A fitted model's guesses for possibly hypothetical materials

## τ-Ti2Co21B6
ML-DFT-r2SCAN results
intraband plasma frequency: 2.68 eV

## Sc6GeAs2S3 (space group C2/m, no. 12)
ML-DFT-r2SCAN results
intraband plasma frequency: 4.11 eV

## Sr2La3Pd12 (space group P1, no. 1)
ML-DFT-r2SCAN results
intraband plasma frequency: 2.32 eV

## Ca2Ni9Ag (space group P4/mmm, no. 123)
ML-DFT-r2SCAN results
intraband plasma frequency: 3.63 eV

## Y4GeAs3 (space group Pm-3m, no. 221)
ML-DFT-r2SCAN results
intraband plasma frequency: 3.17 eV

## HfRhIrGa (space group F-43m, no. 216)
ML-DFT-r2SCAN results
intraband plasma frequency: 4.40 eV

## SrAuZn6 (space group P4/mmm)
ML-DFT-r2SCAN results
intraband plasma frequency: 6.19 eV

## CaNiCuP2 (space group I-4m2)
ML-DFT-r2SCAN results
intraband plasma frequency: 4.36 eV

## Cr10CoIr12Rh (space group P6/mmm, no. 191)
ML-DFT-r2SCAN results
intraband plasma frequency: 3.55 eV

## ZrTiMoCu (space group F-43m)
ML-DFT-r2SCAN results
intraband plasma frequency: 4.46 eV

## W11Al4 (space group P42/mnm, no. 136)
ML-DFT-r2SCAN results
intraband plasma frequency: 2.85 eV

## MgPt2 (space group Fd-3m)
ML-DFT-r2SCAN results
intraband plasma frequency: 5.19 eV